| Crystal | Symmetry | Method | Predicted electronic band gap Eg with SOC included [eV] |
|---|---|---|---|
| Ag3PdRhF8 | P-3 | ML-HSE06 | 2.91 |
| K2BaPaTe4 | P-1 | ML-HSE06 | 1.96 |
| HfNbNi2Si4 | P4mm | ML-r²SCAN | 0.00 |
| Li6NaSn8Br24 | C2 | ML-HSEsol | 0.92 |
| Cs5Rb2Cd3Br8Cl5 | P1 | ML-r2SCAN+rVV10 | 3.83 |
| Ti2S3 | P6322 | ML-r²SCAN | 0.00 |
| TiAu2(SeO3)2Br2 | Cmcm | ML-HSE06 | 1.96 |
| SiLi2Ni8 | C2/m | ML-r²SCAN | 0.00 |